Estimated by a model fitted to DFT

## HfO2 [Pca21], P on Hf's site next to interstitial Cr
estimated DFT-HSE06 results
remark: shallow levels aren't counted
transition level above valence band (-3/-4): 5.69 eV

## w-aluminum nitride, C–S complex (CAl–SN)
estimated DFT-HSE06 results
binding energy (positive if they attract) (C_Al(-2) + S_N(+1) → C_Al–S_N(-1)): 3.08 eV

## carbon [Fd-3m, no. 227], Be–Cl complex (BeC–ClC)
ML-estimated DFT-HSE06 results
remark: shallow levels aren't counted
transition level above valence band (+2/+1): 0.37 eV

## alpha-Al2O3 [R-3c], Ga on Al's site next to Li on Al's site
estimated DFT-HSE06 results
binding energy (positive if they attract) (Ga_Al(0) + Li_Al(+2) → Ga_Al–Li_Al(+2)): -0.04 eV

## cubic BAs [F-43m], As on B's site next to P on B's site
surrogate DFT-HSE06 results
binding energy (positive if they attract) (Fermi level at the valence band's top): -1.67 eV

## bixbyite indium(III) oxide [Ia-3, no. 206], Mo–Cr complex (Mo_In–Cr_i)
ML-DFT-HSE06 results
binding energy (positive if they attract) (Fermi level at mid-gap): -1.44 eV

## HfZrO4 [Pc], Fe on Zr's site next to interstitial C, an ordered alloy
surrogate DFT-HSE06 results
binding energy (positive if they attract) (Fermi level at the host's own trapped hole's level): 0.36 eV

## h-boron nitride [P6_3/mmc, no. 194], Fe–Zr complex (FeB–ZrB)
ML-estimated DFT-HSE06 results
remark: shallow levels aren't counted
transition level above valence band (-1/-2): 5.15 eV

## rutile SnO2 [P42/mnm], Ag on Sn's site next to a vacancy of Sn
surrogate DFT-HSE06 results
binding energy (positive if they attract) (Ag_Sn(-1) + v_Sn(0) → Ag_Sn–v_Sn(-1)): 2.04 eV

## 4H-silicon carbide, C–Pt complex (CSi–PtSi)
estimated DFT-HSE06 results
remark: shallow levels aren't counted
transition level below conduction band (-1/-2): 0.48 eV

## monoclinic ZrO2 [P21/c], Sr on Zr's site next to interstitial Cu
ML-predicted DFT-HSE06 results
binding energy (positive if they attract) (between neutral defects): 5.59 eV

## diamond-cubic germanium [Fd-3m, no. 227], Ge-vacancy-assisted migration of Ge-site Ba, q = +2
ML-predicted DFT-r2SCAN results
migration barrier: 2.47 eV